formula & symmetry & theory & predicted Eg [eV] \\
\hline
Cs2AgTaTe4 & P-4, no. 81 & ML-HSE06 & 1.98 \\
Ga2AlB3 & P-3 & ML-HSE06 & 0.00 \\